Surrogate-model predictions

Within ML-predicted r2SCAN+rVV10, YB-terminated YB2(11−21) with a Be(0001) overlayer (remark: this method has passed no lab check, and failed one on pairs that react) is found to have an interfacial work of separation of 2.9 J/m².
Pm-3m YPt3(111) on I41/amd BaCu2O2(100) was studied in ML-predicted r2SCAN+rVV10 (remark: this method failed a lab check: work of separation), where its interfacial work of separation equals 1.8 J/m².